Learned estimates of DFT results for materials that may not exist (not first-principles results).

| crystal | symmetry | functional | refractive index at 589 nm |
|---|---|---|---|
| Li₂ScAlO₄ | R3̄m | ML-r2SCAN shifted to the HSE06 gap | 1.83 |